Machine-learning estimates, not calculations

Q: What does surrogate r²SCAN+rVV10 give for Fm-3m Rb2Se(110) on P63/mmc LiO(0001)?
A: The W_sep is 0.97 J/m^2.

Q: What does surrogate r²SCAN+rVV10 give for a Sm (0001)/TmTl (100) stack?
A: The W_sep is 2.26 J/m^2.

Task: estimate the surrogate r²SCAN+rVV10 result for Fdd2 Ba3P4(110) on R-3m RbLaO2(0001).
Answer: W_sep 0.58 J/m^2

Q: What does surrogate r²SCAN+rVV10 give for Be(0001) on ZrN(110) (rock salt structure) (remark: this method has passed no lab check, and failed one on pairs that react)?
A: The W_sep is 2.73 J/m^2.

Task: estimate the surrogate r²SCAN+rVV10 result for a Ti (0001)/BaPd (111) stack.
Answer: W_sep 2.51 J/m^2

Q: What does surrogate r²SCAN+rVV10 give for a TiSe2 (0001)/BaCO3 (100) stack (remark: this method failed a lab check: work of separation)?
A: The W_sep is 0.29 J/m^2.

Q: What does surrogate r²SCAN+rVV10 give for a CuAl2 (101)/KDyS2 (10-14) stack (remark: this method failed a lab check: work of separation)?
A: The W_sep is 0.9 J/m^2.

Q: What does surrogate r²SCAN+rVV10 give for P213 RuSi(100) on P43212 Y2Ge2O7(001)?
A: The W_sep is 1.08 J/m^2.

Q: What does surrogate r²SCAN+rVV10 give for Im-3m V(110) on I4/mmm Ba2PbO4(001) (remark: this method failed a lab check: work of separation)?
A: The W_sep is 3.22 J/m^2.

Q: What does surrogate r²SCAN+rVV10 give for an In (101)/MgNb2O6 (100) stack (remark: this method failed a lab check: work of separation)?
A: The W_sep is 0.85 J/m^2.

Task: estimate the surrogate r²SCAN+rVV10 result for a TiH2 (101)/Nb3B4 (001) stack.
Answer: W_sep 3.16 J/m^2

Q: What does surrogate r²SCAN+rVV10 give for a Ta4N5 (001)/SrTe (100) stack (remark: this method failed a lab check: work of separation)?
A: The W_sep is 1.04 J/m^2.

Task: estimate the surrogate r²SCAN+rVV10 result for a NbB (010)/MnPt (110) stack.
Answer: W_sep 4.07 J/m^2

Q: What does surrogate r²SCAN+rVV10 give for an IrSi (101)/Zr2InN (0001) stack?
A: The W_sep is 4.64 J/m^2.

Task: estimate the surrogate r²SCAN+rVV10 result for a PdCu3 (100)/monoclinic BiVO4 (010) stack (remark: this method failed a lab check: work of separation).
Answer: W_sep 1.31 J/m^2

Q: What does surrogate r²SCAN+rVV10 give for an Ir3Ge7 (100)/cubic CuI (100) stack (remark: this method failed a lab check: work of separation)?
A: The W_sep is 1 J/m^2.